Machine-learning estimates for real and hypothetical materials (not calculations).

At the ML-r²SCAN+U+rVV10 level, HgMg5Br12 (C2/m) shows an estimated VBM–CBM gap of 2.8 eV.

At the ML-DFT-r2SCAN level, Ta$_{2}$NbIr (P4/mmm) shows an estimated VBM–CBM gap of 0.0 eV.

According to ML-DFT-r2SCAN, Sr$_{8}$IrIn$_{2}$ (C2/m) has an estimated VBM–CBM gap of 0.0 eV.

At the ML-r²SCAN+U level, Ni$_{2}$NbO$_{5}$ (I4mm) shows an estimated VBM–CBM gap of 0.1 eV.